# Learned estimates of DFT results for possibly hypothetical materials (not first-principles results)

At the ML-r2SCAN+rVV10 with HSE06 band edges level, ML PdSe2 on a Ni(111) electrode (remark: this method failed a lab check) shows an Ec − EF at the interface of 1.0 eV. At the ML-r2SCAN+rVV10 with HSE06 band edges level, ML PdS2 on an Ag(110) electrode (remark: this method failed a lab check) shows an Ec − EF at the interface of 0.4 eV. According to ML-r2SCAN+rVV10 with HSE06 band edges, ML MoSSe (S side down) on a VTe2 electrode (remark: this method failed a lab check) has an Ec − EF at the interface of 0.5 eV. At the ML-r2SCAN+rVV10 with HSE06 band edges level, monolayer ZrS2 on ZrSiSe (remark: this method failed a lab check) shows an Ec − EF at the interface of 0.3 eV. According to ML-r2SCAN+rVV10 with HSE06 band edges, ML SnSe on a Tl(0001) electrode (remark: this method failed a lab check) has an Ec − EF at the interface of 0.5 eV. According to ML-r2SCAN+rVV10 with HSE06 band edges, monolayer BiOI on Pt(110) (remark: this method failed a lab check) has an Ec − EF at the interface of -0.3 eV. At the ML-r2SCAN+rVV10 with HSE06 band edges level, ML SnS on a ZrC(100) electrode (remark: this method failed a lab check) shows an Ec − EF at the interface of 1.2 eV. At the ML-r2SCAN+rVV10 with HSE06 band edges level, ML phosphorene on a TiS2 electrode (remark: this method failed a lab check) shows an Ec − EF at the interface of 1.3 eV. According to ML-r2SCAN+rVV10 with HSE06 band edges, ML InSe on a Zn(0001) electrode (remark: this method failed a lab check) has an Ec − EF at the interface of 0.2 eV. According to ML-r2SCAN+rVV10 with HSE06 band edges, ML GaSe on a Sb(01-12) electrode (remark: this method failed a lab check) has an Ec − EF at the interface of 0.9 eV. At the ML-r2SCAN+rVV10 with HSE06 band edges level, ML PdS2 on a NbS2 electrode (remark: this method failed a lab check) shows an Ec − EF at the interface of 1.7 eV. According to ML-r2SCAN+rVV10 with HSE06 band edges, ML WSSe (Se side down) on an Os(10-10) electrode (remark: this method failed a lab check) has an Ec − EF at the interface of 1.0 eV. At the ML-r2SCAN+rVV10 with HSE06 band edges level, ML MoTe2 on a PtTe electrode (remark: this method failed a lab check) shows an Ec − EF at the interface of 1.0 eV. According to ML-r2SCAN+rVV10 with HSE06 band edges, monolayer SnSe on Pt(100) (remark: this method failed a lab check) has an Ec − EF at the interface of 0.7 eV. According to ML-r2SCAN+rVV10 with HSE06 band edges, monolayer GeS on Pd(100) (remark: this method failed a lab check) has an Ec − EF at the interface of 1.0 eV. According to ML-r2SCAN+rVV10 with HSE06 band edges, ML GaTe on an Ag(111) electrode (remark: this method failed a lab check) has an Ec − EF at the interface of 0.4 eV. According to ML-r2SCAN+rVV10 with HSE06 band edges, monolayer WSi2N4 on TiS2 (remark: this method failed a lab check) has an Ec − EF at the interface of 2.4 eV. According to ML-r2SCAN+rVV10 with HSE06 band edges, ML Sb2Te3 on a CoSi2(111) electrode (remark: this method failed a lab check) has an Ec − EF at the interface of 0.0 eV. At the ML-r2SCAN+rVV10 with HSE06 band edges level, ML PtSe2 on a ZrTe2 electrode (remark: this method failed a lab check) shows an Ec − EF at the interface of 0.9 eV. At the ML-r2SCAN+rVV10 with HSE06 band edges level, monolayer h-BN on Cd(0001) (remark: this method failed a lab check) shows an Ec − EF at the interface of 2.4 eV. According to ML-r2SCAN+rVV10 with HSE06 band edges, ML Bi2Te3 on a Co(10-10) electrode (remark: this method failed a lab check) has an Ec − EF at the interface of -0.7 eV. According to ML-r2SCAN+rVV10 with HSE06 band edges, ML α-In2Se3 (octahedral In down) on a NbSe2 electrode (remark: this method failed a lab check) has an Ec − EF at the interface of 0.3 eV. At the ML-r2SCAN+rVV10 with HSE06 band edges level, monolayer HfS2 on Au(111) (remark: this method failed a lab check) shows an Ec − EF at the interface of 0.3 eV. According to ML-r2SCAN+rVV10 with HSE06 band edges, monolayer PbI2 on RuO2(110) (remark: this method failed a lab check) has an Ec − EF at the interface of 1.2 eV.